Machine-learning estimates, not calculations

3C-SiC, complex of S substituting for C and O at an interstitial site at nearest-neighbour separation by surrogate HSE06 → neutral complex dissociation energy 0.07 eV
θ-Al2O3 [C2/m], Li substituting for Al paired with a missing Al atom by surrogate HSE06 → E_B (neutral) 1.05 eV